ML estimates for materials that may not exist

With ML-r2SCAN, we obtain for the (110) surface of Ir3PtZnGa3 (P4mm) a surface energy γ of 1.34 J/m2.